Machine-learning estimates for known or invented materials (not first-principles results).

According to ML-DFT (r2SCAN), TaSiBi in P4/nmm, No. 129 has a DOS(EF) of 0.349 per eV per atom.